Machine-learning estimates for known or invented materials

* RbNbBr6 [R-3m]: ML-r²SCAN+rVV10 effective mass (holes) 1.34 m_0